These calculated values have been blurred a little, so none is exact.

The approximate DFT-r2SCAN functional places the trap level Et − Ev (-3/-2) for Ge on Y's site next to N on O's site in cubic Y2O3 (Ia-3) (remark: some electrons of Ge_Y–N_O(-3) may be the host's own) at about 4.45 eV.
[approximate DFT-r2SCAN] The trap level Et − Ev (0/+1) for the (V_Se–Re_W) defect complex in 2H-tungsten diselenide is 0.05 eV.
The approximate DFT-r2SCAN prediction for the trap level Et − Ev (0/+1) of the (Au_Si–Al_Si) defect complex in diamond cubic silicon is about -0.11 eV.
Here the trap level Et − Ev (-1/0) for Al on Zn's site next to a vacancy of Zn in ZnTe (F-43m) is given by approximate DFT-HSE06 as about 0.59 eV.
For reference, the approximate DFT-HSE06 trap level Et − Ev (+1/+3) for the (F_O–C_O) defect complex in β-gallium(III) oxide (C2/m, monoclinic) (remark: the host may rearrange around C_O–F_O(+3)) is about 2.20 eV.
[approximate DFT-HSE06] The trap level Et − Ev (-1/+3) for the (Ta_Hf–C_O) defect complex in monoclinic HZO (Pc, monoclinic, an ordered alloy) is about 2.77 eV.
With the approximate DFT-r2SCAN functional, the trap level Et − Ev (-1/0) for the (Be_Si–Al_Si) defect complex in 4H-silicon carbide (P6₃mc, hexagonal) works out to about 0.2 eV.
For the trap level Et − Ev (-4/-3) of La on Hf's site next to Ta on Hf's site in HfO2 (Pca21) (remark: some electrons of La_Hf–Ta_Hf(-4) may be the host's own; La_Hf–Ta_Hf(-4) may not be converged), approximate PBE0 yields 6.09 eV.
Q: What is the approximate DFT-r2SCAN trap level Et − Ev (-2/-1) for the (V_Al–Ge_Al) defect complex in alpha-aluminum oxide (R3̄c, rhombohedral) (remark: Ge_Al–v_Al can rearrange into a lower defect)? A: 1.1 eV.
Property: trap level Et − Ev (-2/0); system: the (Hᵢ–Y_Hf) defect complex in zircon-type hafnium silicate; approximate DFT-r2SCAN value: 4.48 eV.
Evaluating the trap level Et − Ev (-1/0) for the (Mg_Ga–B_Ga) defect complex in wurtzite gallium nitride (P6₃mc, hexagonal) with approximate DFT-HSE06 gives 1.46 eV.
[approximate DFT-HSE06] The trap level Et − Ev (+1/+2) for the (Nb_Zr–F_O) defect complex in monoclinic zirconium dioxide is 3.3 eV.
Method: approximate PBE0; property: trap level Et − Ev (-3/-1); structure: the (Fᵢ–C_O) defect complex in baddeleyite-type hafnia (remark: the host may rearrange around C_O–F_i(-1); C_O–F_i can rearrange into a lower defect); value: about 3.70 eV.
For the (Fᵢ–Y_Zr) defect complex in monoclinic zirconium dioxide (P2₁/c, monoclinic) (remark: Y_Zr–F_i(0) can rearrange into a lower defect; the host may rearrange around Y_Zr–F_i(0); Y_Zr–F_i can rearrange into a lower defect), approximate PBE0 gives the trap level Et − Ev (-2/0) as about 2.2 eV.
Result for the (La_Zr–Hf_Zr) defect complex in m-zirconium dioxide (remark: the host may rearrange around Hf_Zr–La_Zr(+1)), approximate DFT-HSE06 level, trap level Et − Ev (+1/+2): 0.68 eV.
As for the (Ta_Hf–Si_Hf) defect complex in monoclinic HZO (Pc, monoclinic, an ordered alloy) (remark: some electrons of Si_Hf–Ta_Hf(-2) may be the host's own; some electrons of Si_Hf–Ta_Hf(-4) may be the host's own; Si_Hf–Ta_Hf(-4) may not be converged), the trap level Et − Ev (-4/-2) with approximate DFT-r2SCAN comes out at 4.4 eV.
The approximate DFT-r2SCAN result for the trap level Et − Ev (-3/-1) of the (C_O–As_Si) defect complex in α-quartz silica (P3₂21, trigonal) (remark: As_Si–C_O(-3) has rearranged away from the named sites; the host may rearrange around As_Si–C_O(-3); As_Si–C_O(-3) may not be converged; As_Si–C_O can rearrange into a lower defect) is about 5.7 eV.
Approximate PBE0 trap level Et − Ev (-2/0) for the (Si_Hf–Si_Hf) defect complex in o-hafnia (Pca2₁, orthorhombic): 4.45 eV.
